Surrogate-model predictions

With surrogate r²SCAN+rVV10, we obtain for cubic SrF2(111) covered by hexagonal Pd2Si(0001) (remark: this method failed a lab check: work of separation) a W_sep of 0.5 J m⁻². Calculations on hexagonal Na3As(0001) covered by tetragonal HfO2(100) with surrogate r²SCAN+rVV10 yield a W_sep of 0.8 J m⁻². Calculations on Pnma TiB(001) on Pnma BiCuS2(001) with surrogate r²SCAN+rVV10 (remark: this method failed a lab check: work of separation) yield a W_sep of 3.3 J m⁻². With surrogate r²SCAN+rVV10, we obtain for rhombohedral Ni3Se2(10-11) covered by hexagonal Ru(0001) a W_sep of 2.6 J m⁻².